> what's the room-temperature ML-estimated refractive index of Ca2Cr3O12Rb2?
1.84